A fitted model's guesses for known or invented materials:

orthorhombic ScPtB4 [Pbam]
functional: ML-r²SCAN
reflectance (633 nm): 40.7 %

tetragonal LaNi2Ga2 [I4/mmm]
functional: ML-r²SCAN
reflectance (633 nm): 55.0 %

tetragonal GdMn4Al8 [I4/mmm]
functional: ML-r²SCAN
reflectance (633 nm): 52.2 %

tetragonal Zr5Nb6Al10Tc4 [P4/mbm]
functional: ML-r²SCAN
reflectance (633 nm): 56.3 %